Estimates, from a fitted model

For each compound: ML-estimated volume per atom [Å³]; ML-estimated thermal conductivity λ [W/mK]; ML-estimated bulk modulus B [gigapascals]; ML-estimated Debye temperature [kelvin]; ML-estimated indentation hardness [GPa]
Pb2IrO5: 14.8 1.87 66 214 3.6
BiH16Mo4Br5N2: 14.1 1.29 19.2 202 1.5
Ca2FeVO6: 11.7 3.47 143 544 7.8
Cs2LaCl5: 35 0.69 17.3 166 0.61
Tl2FeH8S2O12: 11.8 0.92 25.2 252 1.3
NaAlGe2O6: 10.9 5.4 115 579 11
Li6CdP4O6: 13.0 2.05 49.9 454 4.7
FePbW3O12: 13.1 1.89 110 325 5.3
Ca7Ga13 (R-3m, rhombohedral): 22 12.7 54 342 3.3
LiP12Br25: 31 1.31 10.8 137 0.9
Zn2TeN0.3Cl1.7O3: 18.3 1.08 34.2 239 2.3
Ti3Co: 15.2 7.2 129 364 5.7
Nd3Bi5O12: 16.6 1.32 71 279 4.5
Na3Bi3Te8As2Se: 31 0.493 28.9 166 0.67
Cs2Mn2S3O12: 15.5 1.47 34.6 306 2.4
RbPdBr3: 31 0.79 15.9 133 0.77
K2CuH4Se4O14: 13.5 1.49 25.6 274 2.2
CsDyP2H2CO7: 14.1 1.38 40.6 302 4.0
Dy2CdSi2: 21 15.8 87 338 5.6
KAsS4Cl4O12: 18.1 1.41 13.0 217 1.6
K2Mn2FeS6: 24 2.05 25.2 239 1.6
Cr3N22Ti8: 9.4 10.9 223 776 15
Nb3In2Br: 20 6.3 108 269 4.2
Cs1.98Ag0.02H2PtC4N4O: 19.0 1.20 14.6 162 1.8